Approximate values from a learned model for real and hypothetical materials (not first-principles results)

Formula, Space group, Case, Method, Defect formation enthalpy ΔH_f [eV]
NiW2O7, Pa-3, "neutral O vacancy, O-rich", ML-r²SCAN, 4.81
TlBiSnO6, P312, "neutral O vacancy, O-rich", ML-r²SCAN, 1.33
Sm3Pd7Ga4, "C2/m, no. 12", "neutral gallium monovacancy (V(Ga)), in the gallium-rich limit", ML-r²SCAN, 1.87
HgScHf2P2, "P6_3/mmc, no. 194", "neutral phosphorus monovacancy (V(P)), in the phosphorus-rich limit", ML-r²SCAN, 4.17
Ca4Zn2C, I4/mcm, "neutral C vacancy, C-rich", ML-r²SCAN, 0.36
NbMn, Pm-3m, "neutral Nb vacancy, Nb-rich", ML-r²SCAN, 3.46
Ce8Tc3Te4S, R-3m, "neutral S vacancy, S-rich", ML-r2SCAN+rVV10, 5.09
Cd4Bi2Te2S5, "P4/mbm, no. 127", "neutral tellurium monovacancy (V(Te)), in the tellurium-rich limit", ML-r2SCAN+rVV10, 1.55